Calculated results with some random noise added

## diamond cubic Si (Fd-3m), Ge on Si's site next to In on Si's site
approximate HSE06 results
fixed-charge binding energy for Ge_Si(0) + In_Si(-1) → Ge_Si–In_Si(-1): 0.28 eV

## wurtzite AlN, complex of a boron atom occupying an aluminum site and a missing aluminum atom
approximate HSE06 results
remark: B_Al–v_Al can rearrange into a lower defect; v_Al can rearrange into a lower defect
complex binding energy with E_F at the conduction band's bottom: 0.6 eV

## cubic diamond (C), Ge_C substitutional defect as a nearest neighbour of an interstitial H atom
approximate HSE06 results
binding energy (positive if they attract) (Ge_C(0) + H_i(-1) → Ge_C–H_i(-1)): -0.45 eV

## α-quartz SiO2, Mg_Si-K_i pair
approximate HSE06 results
fixed-charge binding energy for Mg_Si(-1) + K_i(+1) → Mg_Si–K_i(0): 1.96 eV